Estimates, from a fitted model

# ML-estimated band-gap energy [eV]
BaNa$_{0.8}$Li$_{0.2}$H$_{3}$Pd, 2.17
Tb2HfTe5, 0.28
Li$_{2}$HgGeSe$_{4}$, 1.72
Sm2Er6Se9S3, 1.73
In$_{8}$Te$_{12.68}$O$_{2.32}$, 0.85
SeBa$_{2}$O$_{5}$, 4.18
Be$_{2}$Ni(PO$_{4}$)$_{2}$, 5.11
europium aluminum arsenide (EuAl$_{2}$As$_{2}$) (P6$_{3}$/mmc, hexagonal), 0.71
calcium titanium zinc oxide (Ca$_{2}$TiZn$_{4}$O$_{8}$), 3.45
AlAs$_{2}$P$_{4}$F, 1.12
Sr$_{0.1}$Ba$_{0.9}$CdGeSe$_{4}$, 2.53
CuGa0.9Sc0.1Se2, 1.73
Se0.25Te0.75, 0.66
Al0.3Ga0.7Sb0.921As0.079, 0.98
CuNiSb$_{2}$Se$_{5}$, 0.63
Hf$_{2}$O(NO$_{4}$)$_{2}$ (C2/m, monoclinic), 4.23
aluminum indium nitride (Al$_{0.9}$In$_{0.1}$N) (P6$_{3}$mc, hexagonal), 4.95
ErScO3, 5.87
rubidium titanium telluride (Rb$_{4}$TiTe$_{4}$), 1.86
Sn$_{3.8}$Ge$_{0.2}$Se$_{3}$S, 0.90
HgSe$_{0.05}$S$_{0.95}$, 1.25
InGaTe$_{2}$Se, 1.33
Li$_{2}$Al$_{2}$GeS$_{6}$, 3.83
HgIn4Sb4Te, 0.13